A fitted model's guesses for materials that may not exist (not first-principles results).

Calculations on K2CuVSe2S2 (P-1, No. 2) with ML-DFT (r2SCAN) yield an electron effective mass of 4.0 electron masses.
Calculations on BaSr2Co2S2O4 (C2221, No. 20) with ML-r2SCAN+U yield an electron effective mass of 6.3 electron masses.
Calculations on K3LiGe4 (Pnma, No. 62) with ML-DFT (r2SCAN) yield an electron effective mass of 0.68 electron masses.
With ML-r2SCAN+rVV10, we obtain for LiAlS3O6Cl4 (Pnma) an electron effective mass of 10.5 electron masses.
Calculations on ReO3Br (P21/c, No. 14) with ML-r2SCAN+rVV10 yield an electron effective mass of 6.1 electron masses.
With ML-r2SCAN+rVV10, we obtain for C14H9Sb2Li (P-1, No. 2) an electron effective mass of 1.68 electron masses.
Calculations on C2H2BNF4 (P21) with ML-r2SCAN+rVV10 yield an electron effective mass of 12.3 electron masses.
Calculations on KMgInCl6 (P-31c, No. 163) with ML-r2SCAN+rVV10 yield an electron effective mass of 1.09 electron masses.